Calculated results with some random noise added

Formula & Space group & Case & Theory & Remark & Result \\
\hline
baddeleyite-type HfO₂ & - & tantalum–lutetium complex (Ta_Hf–Lu_Hf) & approximate HSE & - & Eb for Lu_Hf (q = -1) + Ta_Hf (q = 0) → (Lu_Hf–Ta_Hf) (q = -1) (energy cost of separating the pair) 0.15 eV \\
Ga₂O₃ & No. 12 & interstitial vanadium diffusion, β-phase, charge state +3, unpaired electrons: 2 & approximate HSE & In r2SCAN a form with the displaced host atom further from the guest, or the host further rearranged, lies up to 0.2 eV below the lowest compact form & migration barrier height along [0 0 1] 0.43 eV \\
α-Al₂O₃ & No. 167 & titanium–silicon complex (Ti_Al–Si_Al) & approximate HSE & some electrons of Si_Al(-3) may be the host's own & Eb for n-type limit, EF = Ec (energy cost of separating the pair) -0.53 eV \\